# Properties predicted by machine learning for possibly hypothetical materials

Crystal	Space group	Method	Interband contribution to ε2 at 2 eV
Ga2NbMg3	Immm, orthorhombic	ML-DFT (r2SCAN)	20.5
SnZrSc2C	P4/mmm, tetragonal	ML-DFT (r2SCAN)	14.1
LiBaSb2	Cmcm, orthorhombic	ML-r2SCAN+rVV10	5.74
Au4LaGe	Cmcm, orthorhombic	ML-DFT (r2SCAN)	16.9
Zr2FeTe4	P2/m, monoclinic	ML-r2SCAN+rVV10	10.3
Ga2Ru3Zr	P-3m1, trigonal	ML-DFT (r2SCAN)	16.6
Pt7Y3Ge2	Cmmm, orthorhombic	ML-DFT (r2SCAN)	20.8
Pt3AcLi2	P6/mmm, hexagonal	ML-DFT (r2SCAN)	16.8
Pd2TmSi2	I4/mmm, tetragonal	ML-DFT (r2SCAN)	11.2
Ag2NiZr	I4/mmm, tetragonal	ML-DFT (r2SCAN)	22.2
Au4Ag5Ba2	Fmmm, orthorhombic	ML-DFT (r2SCAN)	11.5
Ti12PtMg3	P2/m	ML-DFT (r2SCAN)	22.1
Ru6VSc	P4/mmm, tetragonal	ML-DFT (r2SCAN)	40.2
ZnNi2Ta	P4/mmm, tetragonal	ML-DFT (r2SCAN)	17.8
ZnIr2Ti3O	Fd-3m, cubic	ML-DFT (r2SCAN)	21.8
SnCu4Ni	F-43m, cubic	ML-DFT (r2SCAN)	21.0
VNi2	Cmc21, orthorhombic	ML-DFT (r2SCAN)	38.8
Th2MgZn4Si3	P-4m2	ML-DFT (r2SCAN)	23.4
ZnReZr4	I422, tetragonal	ML-DFT (r2SCAN)	22.2
Bi2Mn	C2/m, monoclinic	ML-r2SCAN+rVV10	21.5
BiSc8As3	Pnna, orthorhombic	ML-DFT (r2SCAN)	11.7
Cu3RuLa4	I4/mmm, tetragonal	ML-DFT (r2SCAN)	20.6
Cu2PtGeS4	I-42m	ML-DFT (r2SCAN)	3.80
IrMn3Nb4	Pmmm, orthorhombic	ML-DFT (r2SCAN)	36.8
Cu2SrCe2	P-3m1, trigonal	ML-DFT (r2SCAN)	12.8
Rh2IrAg4In2Y3	R3m, rhombohedral	ML-DFT (r2SCAN)	13.3
Bi6CrBa2	P-3m1, trigonal	ML-r2SCAN+rVV10	19.7
Sn4NiAl3MnSr3	P4mm, tetragonal	ML-DFT (r2SCAN)	19.8
CaSc5Al3GePtAu2	Fm-3m, cubic	ML-DFT (r2SCAN)	19.7
Pt4TiLaGe4	P4mm, tetragonal	ML-DFT (r2SCAN)	17.1
ordered PdIn0.5Al0.5	P21, monoclinic	ML-DFT (r2SCAN)	19.5
Bi2Au2Tb	P4/mbm, tetragonal	ML-r2SCAN+rVV10	25.9